At the ML-DFT (r2SCAN) level, the Ru_Zr + Zr_Ru antisite pair in MgRu₄Zr₅ [P4/mmm] (charge: 0) shows a formation energy of a close antisite pair of 3.0 eV. At the ML-r²SCAN+rVV10 level, the Sb_Te + Te_Sb antisite pair in SbTe [P3̄m1] (charge: 0) shows a formation energy of a close antisite pair of 0.3 eV.